## lanthanum gold germanide La3Au2Ge2 (space group C2/m)
ML-r²SCAN results
minimum plasma frequency: 2.21 eV

## NaPd2Al2 (space group I4/mmm)
ML-r²SCAN results
minimum plasma frequency: 5.39 eV

## Ca5CuGa4 (space group P4/mmm)
ML-r²SCAN results
minimum plasma frequency: 5.11 eV

## Ti2PtSn3 intermetallic (space group Fddd)
ML-r²SCAN results
minimum plasma frequency: 1.82 eV

## CaRh6CP3 (space group P-6m2)
ML-r²SCAN results
minimum plasma frequency: 2.73 eV

## Ca3B2Ge2 (space group Pmm2)
ML-r²SCAN results
minimum plasma frequency: 1.32 eV

## TaIr5Zn2 (space group I4/mmm)
ML-r²SCAN results
minimum plasma frequency: 3.34 eV

## Sc3Cu4As4O2 (space group I4/mmm)
ML-r²SCAN results
minimum plasma frequency: 0.85 eV

## Sr3Zn7Al2 intermetallic (space group R-3m)
ML-r²SCAN results
minimum plasma frequency: 3.94 eV

## YNi2Cu10 intermetallic (space group P2/m)
ML-r²SCAN results
minimum plasma frequency: 4.01 eV

## YAl2 intermetallic (space group Imma)
ML-r²SCAN results
minimum plasma frequency: 3.41 eV

## iron barium silicide Fe2BaSi (space group Immm)
ML-r²SCAN results
minimum plasma frequency: 1.21 eV

## Ta6C2N (space group P-31m)
ML-r²SCAN results
minimum plasma frequency: 3.51 eV

## molybdenum phosphide Mo5P6 (space group P-6m2)
ML-r²SCAN results
minimum plasma frequency: 2.32 eV

## Au2ZnAl6 (space group C2/m)
ML-r²SCAN results
minimum plasma frequency: 5.37 eV

## Ca3Ni3Sn8 intermetallic (space group C2/m)
ML-r²SCAN results
minimum plasma frequency: 2.69 eV